Rough figures, taken from calculations and perturbed at random

formula, space group, system, functional, remark, transition level for +4/0 relative to the VBM [eV]
monoclinic HfO2, P21/c, 1NN complex of the Hf monovacancy with S at a site normally held by O, approximate HSE06, the host may rearrange around S_O–v_Hf(+4); S_O–v_Hf(0) can rearrange into a lower defect; S_O–v_Hf can rearrange into a lower defect, 2.06